A fitted model's guesses for real and hypothetical materials (not calculations).

Calculations on orthorhombic La2UN4 (Pbam, no. 55) with ML-r2SCAN meta-GGA yield a static k value of 32.7. With ML-r2SCAN meta-GGA, we obtain for monoclinic LiNaV2O6 (Cm, no. 8) a static k value of 10.7. With ML-r²SCAN+U and HSE06, we obtain for orthorhombic CaFe12O19 (Pna2_1, no. 33) a static k value of 18.6. Calculations on triclinic MgMo3F20 (P-1, no. 2) with ML-r²SCAN+U and PBEsol+U yield a static k value of 4.99. With ML-r2SCAN meta-GGA, we obtain for monoclinic NaLaPuBMoO10 (P2_1, no. 4) a static k value of 10.5. Calculations on monoclinic CoSeO4·H2O (C2/c, no. 15) with ML-r²SCAN+U and HSE06 yield a static k value of 6.45. With ML-r2SCAN meta-GGA, we obtain for Y2TeO6 (P321) a static k value of 12.4. Calculations on Y2In4O9 (P-3c1) with ML-r2SCAN meta-GGA yield a static k value of 13.8. With ML-r²SCAN+U and PBEsol+U, we obtain for trigonal Mg3ZnCoO6 (P-31m, no. 162) a static k value of 13.8. Calculations on Sr2Al7InSnO16 (P1) with ML-r2SCAN meta-GGA yield a static k value of 10.3. Calculations on monoclinic RaAg2GeS4 (P2_1/c, no. 14) with ML-r²SCAN and r²SCAN+rVV10 yield a static k value of 11.2. Calculations on orthorhombic BaMgGeS4 (Fdd2, no. 43) with ML-r²SCAN+rVV10 yield a static k value of 8.8. Calculations on Ra2LaY5Ga2O14 (Imma) with ML-r²SCANh yield a static k value of 20.7. With ML-r²SCAN+U and HSE06, we obtain for tetragonal CaCdMnF6 (P4_2nm, no. 102) a static k value of 6.9. With ML-r2SCAN meta-GGA, we obtain for monoclinic Cu2GaAlSe2S2 (C2, no. 5) a static k value of 9.4. Calculations on orthorhombic FeSi8As7O28 (Cmm2, no. 35) with ML-HSE06 hybrid DFT yield a static k value of 5.70. With ML-r²SCAN and r²SCAN+rVV10, we obtain for CsLi2Bi (Pmmn) a static k value of 11.3. With ML-PBE0, we obtain for rhombohedral Ra2LuNbO6 (R-3m, no. 166) a static k value of 44.0. Calculations on BiSbO3 (Pnma) with ML-r²SCAN and r²SCAN+rVV10 yield a static k value of 29.2. Calculations on tetragonal MgCdTe2 (I-42d, no. 122) with ML-r²SCAN and r²SCAN+rVV10 yield a static k value of 8.6. With ML-HSE06 hybrid DFT, we obtain for monoclinic La2O2(SeO4) (C2/c, no. 15) a static k value of 14.7. Calculations on monoclinic La2SiPdW2O12 (P2_1, no. 4) with ML-r2SCAN meta-GGA yield a static k value of 15.2. Calculations on LaSnVO5 (C2/c) with ML-r²SCAN+U and HSE06 yield a static k value of 18.4. With ML-r²SCAN+U and HSE06, we obtain for orthorhombic YPaMnPoO8 (C222, no. 21) a static k value of 29.8.